According to ML-r2SCAN meta-GGA, Ca4PN2 (#123) has a ρλ along the worst axis of 58 ×10⁻¹⁶ Ω m².

At the ML-r2SCAN+U level, Cu7MgF12 (R-3) shows a ρλ along the worst axis of 227 ×10⁻¹⁶ Ω m².

At the ML-r2SCAN meta-GGA level, IrCo5Sc6 (#65) shows a ρλ along the worst axis of 31 ×10⁻¹⁶ Ω m².

At the ML-r2SCAN meta-GGA level, HfAl2Cu4Si4Pb (#71) shows a ρλ along the worst axis of 41 ×10⁻¹⁶ Ω m².

At the ML-r2SCAN meta-GGA level, Nb2Ba6S (#14) shows a ρλ along the worst axis of 109 ×10⁻¹⁶ Ω m².

At the ML-r2SCAN meta-GGA level, Ga5Cu6Cr (#65) shows a ρλ along the worst axis of 19 ×10⁻¹⁶ Ω m².

According to ML-r2SCAN meta-GGA, Sn2Pt9Pd (#123) has a ρλ along the worst axis of 19 ×10⁻¹⁶ Ω m².

At the ML-r2SCAN meta-GGA level, V12ReRu3 (P4/mmm) shows a ρλ along the worst axis of 11 ×10⁻¹⁶ Ω m².